Rough figures, taken from calculations and perturbed at random

With approximate r2SCAN meta-GGA, we obtain for Mn_i diffusion in zinc-blende GaP (F-43m, no. 216) (doubly positive, unpaired electrons: 5) a 3D migration barrier of 1.27 eV.

Calculations on O_N–V_N in wurtzite GaN (P63mc, no. 186) with approximate HSE06 hybrid DFT yield an Eb (O_N^1+ + V_N^1+ → (O_N–V_N)^2+, energy cost of separating the pair) of -0.53 eV.

Calculations on C_Al–Mg_Al in sapphire (Al2O3) with approximate HSE06 hybrid DFT yield a triple donor level (3+/2+) above Ev of 0.06 eV.

With approximate HSE06 hybrid DFT, we obtain for Sr_Hf in ordered Hf0.5Zr0.5O2 (Pc, no. 7) (long-range-ordered alloy) (remark: the host may rearrange around Sr_Hf(+1)) a donor level (1+/0) above Ev of 0.66 eV.

Calculations on S_i diffusion in β-Ga2O3 (C2/m, no. 12) (doubly positive) with approximate r2SCAN meta-GGA yield an Em along [0 1 0] of 0.77 eV.

Calculations on Te_As–Zn_Ga in ZB GaAs with approximate HSE06 hybrid DFT yield an Eb (p-type limit, EF = Ev, energy cost of separating the pair) of 0.37 eV.

With approximate HSE06 hybrid DFT, we obtain for V_O–V_Si in hafnon (HfSiO4) (remark: the host may rearrange around v_O–v_Si(+1); v_O–v_Si can rearrange into a lower defect; v_Si can rearrange into a lower defect) an Eb (V_O^2+ + V_Si^1- → (V_O–V_Si)^1+, energy cost of separating the pair) of 4.67 eV.

Calculations on V_As–V_B in zinc-blende BAs with approximate HSE06 hybrid DFT (remark: v_As–v_B(-1) can rearrange into a lower defect; v_As–v_B can rearrange into a lower defect) yield an acceptor ionization energy (0/1−) of 1.03 eV.

With approximate HSE06 hybrid DFT, we obtain for Mg_In–Zr_In in bixbyite In2O3 (Ia-3, no. 206) an Eb (Mg_In^0 + Zr_In^1+ → (Mg_In–Zr_In)^1+, energy cost of separating the pair) of 0.2 eV.

Calculations on Li_Zn–Li_Zn in InGaZnO4 (P2/m, no. 10) (long-range-ordered alloy) with approximate HSE06 hybrid DFT (remark: the host may rearrange around Li_Zn–Li_Zn(0)) yield an acceptor ionization energy (0/1−) of 0.79 eV.

With approximate HSE06 hybrid DFT, we obtain for N_Ge–Sb_Ge in diamond-cubic Ge an Eb (N_Ge^1- + Sb_Ge^1+ → (N_Ge–Sb_Ge)^0, energy cost of separating the pair) of 1.55 eV.

Calculations on a pair made of a F-for-C substitution and a vanadium-for-Si substitution in 4H-SiC with approximate HSE06 hybrid DFT yield an acceptor ionization energy (0/1−) of 2.43 eV.

With approximate HSE06 hybrid DFT, we obtain for Ca_Zr–Cl_O in m-ZrO2 (remark: the host may rearrange around Ca_Zr–Cl_O(+3); Ca_Zr–Cl_O(+3) may not be converged; the host may rearrange around Ca_Zr(0); the host may rearrange around Cl_O(+3)) an Eb (Fermi level at the host's own trapped hole's level, energy cost of separating the pair) of 0.83 eV.

With approximate HSE06 hybrid DFT, we obtain for Mg_Si–O_N in beta-Si3N4 (remark: the host may rearrange around O_N(0)) an Eb (neutral defects, energy cost of separating the pair) of 5.31 eV.

Calculations on Co_i diffusion in bulk 2H-MoS2 (P63/mmc, no. 194) (singly positive, unpaired electrons: 2) with approximate r2SCAN meta-GGA yield a migration barrier in the (0 0 1) plane of 0.98 eV.

Calculations on F_O–V_O in rock-salt MgO with approximate HSE06 hybrid DFT yield a double donor level (2+/1+) above Ev of 3.53 eV.

With approximate HSE06 hybrid DFT, we obtain for As on Te's site next to In on Cd's site in zinc-blende CdTe (F-43m) an Eb (neutral defects, energy cost of separating the pair) of 1.98 eV.

With approximate HSE06 hybrid DFT, we obtain for Hf_Al–N_i in wurtzite AlN (P63mc, no. 186) an Eb (Hf_Al^1+ + N_i^3- → (Hf_Al–N_i)^2-, energy cost of separating the pair) of 2.82 eV.

Calculations on Al on C's site next to a vacancy of C in C (Fd-3m) with approximate HSE06 hybrid DFT yield a donor ionization energy (1+/0) of 4.55 eV.

Calculations on N_O–Si_Y in cubic Y2O3 with approximate HSE06 hybrid DFT yield an Eb (N_O^1- + Si_Y^1- → (N_O–Si_Y)^2-, energy cost of separating the pair) of 0.4 eV.

With approximate HSE06 hybrid DFT, we obtain for La_Hf–Y_Hf in HfO2 (Pca21, no. 29) (remark: the host may rearrange around La_Hf–Y_Hf(+1)) a donor level (1+/0) above Ev of 0.23 eV.

With approximate r2SCAN meta-GGA, we obtain for Cu migration by the interstitial mechanism in SiGe (F-43m) (ordered zinc-blende, charge 0, unpaired electrons: 1) (remark: At the lowest form or the saddle a carrier is only weakly bound, and spreads over much of the supercell; The lowest form's or the saddle's largest moves, in the smaller cell and then in HSE06, add up to over 0.8 Å, so HSE06's value is less sure) a 3D migration barrier of 0.63 eV.

With approximate r2SCAN meta-GGA, we obtain for vacancy-assisted diffusion of substitutional S on P sites in zinc-blende InP (F-43m, no. 216) (doubly positive) (remark: The guest and the vacancy have formal charges of one sign, so they may repel, and be kept together only by the definition) a 3D migration barrier of 2.02 eV.

Calculations on F on O's site next to N on O's site in alpha-SnO (P4/nmm) with approximate HSE06 hybrid DFT yield an Eb (F_O^1+ + N_O^1- → (F_O–N_O)^0, energy cost of separating the pair) of 0.23 eV.

With approximate HSE06 hybrid DFT, we obtain for Ca_La–Sr_La in rhombohedral LaAlO3 (R-3c, no. 167) an Eb (EF = Ev + Eg/2, energy cost of separating the pair) of -0.34 eV.

With approximate HSE06 hybrid DFT, we obtain for Be_B–O_N in c-BN an Eb (EF = Ev + Eg/2, energy cost of separating the pair) of 1.53 eV.

Calculations on vacancy-assisted diffusion of substitutional Al on La sites in hexagonal La2O3 (P-3m1, no. 164) (triply negative) with approximate HSE06 hybrid DFT (remark: The lowest form's or the saddle's largest moves, in the smaller cell and then in HSE06, add up to over 0.8 Å, so HSE06's value is less sure) yield a migration barrier in the (0 0 1) plane of 1.83 eV.

Calculations on C_i–F_i in c-Si with approximate HSE06 hybrid DFT yield an acceptor ionization energy (0/1−) of 0.67 eV.

Calculations on C on O's site next to N on O's site in alpha-quartz SiO2 (P3221) with approximate HSE06 hybrid DFT (remark: C_O–N_O(-1) has rearranged away from the named sites; C_O–N_O(-1) may not be converged) yield an acceptor ionization energy (0/1−) of 4.76 eV.

With approximate HSE06 hybrid DFT, we obtain for Hf on Ge's site next to Y on Ge's site in alpha-quartz GeO2 (P3121) (remark: the host may rearrange around Hf_Ge–Y_Ge(+2); Y_Ge can rearrange into a lower defect; the host may rearrange around Y_Ge(+2); a lower state of Y_Ge(+2) may be missing) an Eb (Hf_Ge^0 + Y_Ge^2+ → (Hf_Ge–Y_Ge)^2+, energy cost of separating the pair) of -0.22 eV.

Calculations on Al_Si–N_O in zircon-type ZrSiO4 with approximate HSE06 hybrid DFT (remark: Al_Si–N_O(+4) has rearranged away from the named sites; N_O(+5) can rearrange into a lower defect; N_O(+5) may not be converged; the host may rearrange around N_O(+5)) yield an Eb (Al_Si^1- + N_O^5+ → (Al_Si–N_O)^4+, energy cost of separating the pair) of 4.51 eV.